Surrogate-model predictions.

Q: What does ML-r²SCAN+rVV10 with HSE06 band edges give for a film of cubic Pb (111) on SnSe (100) [Pnma] (remark: this method failed a lab check)?
A: The electron injection barrier is 0.22 eV.

Q: What does ML-r²SCAN+rVV10 with HSE06 band edges give for a film of cubic ScB12 (110) on cubic MgO (100) (remark: this method failed a lab check)?
A: The electron injection barrier is 2.61 eV.

Task: estimate the ML-r²SCAN+rVV10 with HSE06 band edges result for a film of cubic HoHg (110) on tetragonal NdOCl (001) (remark: this method failed a lab check; 4f levels left out).
Answer: electron injection barrier 1.19 eV

Q: What does ML-r²SCAN+rVV10 with HSE06 band edges give for a film of tetragonal Nb4O5 (100) on cubic SrS (100) (remark: this method failed a lab check)?
A: The electron injection barrier is 0.64 eV.

Task: estimate the ML-r²SCAN+rVV10 with HSE06 band edges result for a film of orthorhombic Y3Ge5 (010) on tetragonal MgSb2O6 (001), coincidence cell 2 (remark: this method failed a lab check).
Answer: electron injection barrier 0.21 eV

Task: estimate the ML-r²SCAN+rVV10 with HSE06 band edges result for a film of cubic V (110) on rhombohedral B6P (0001) (remark: this method failed a lab check).
Answer: electron injection barrier 1.03 eV

Task: estimate the ML-r²SCAN+rVV10 with HSE06 band edges result for a film of hexagonal Pt2Si3 (0001) on cubic K2Te (111) (remark: this method failed a lab check).
Answer: electron injection barrier 0.89 eV

Task: estimate the ML-r²SCAN+rVV10 with HSE06 band edges result for a film of orthorhombic ZrPtGe (001) on tetragonal BaTe3 (100) (remark: this method failed a lab check).
Answer: electron injection barrier 0.74 eV